amorphous Si0.81P0.19OxNy (N/(N+O) = 0.67) by ML-r²SCAN+rVV10 (remark: a learned potential made the glass) → Young's modulus 191 GPa
amorphous B54H34N12 at 2.803 g/cm³ by ML-r²SCAN+rVV10 (remark: a learned potential made the glass) → Young's modulus 490 GPa
amorphous As31Ge49Se20 by ML-r²SCAN+rVV10 (remark: a learned potential made the glass) → Young's modulus 45.2 GPa
amorphous Y2O3/B2O3-doped SiO2 (8.6 mol% Y2O3 and 5.7 mol% B2O3) by ML-r²SCAN+rVV10 (remark: a learned potential made the glass) → Young's modulus 64 GPa
amorphous Fe44B31Co15Ti10 by ML-r2SCAN (remark: a learned potential made the glass; the modulus is about 15% above a fully relaxed glass's) → Young's modulus 198 GPa
amorphous Zr89Al6Si5 oxynitride with 6% N by ML-r²SCAN+rVV10 (remark: a learned potential made the glass) → Young's modulus 139 GPa
amorphous Al55Sc29Lu16 oxide by ML-r²SCAN+rVV10 (remark: a learned potential made the glass) → Young's modulus 134 GPa
amorphous Te38S34Si28 by ML-r²SCAN+rVV10 (remark: a learned potential made the glass) → Young's modulus 14.2 GPa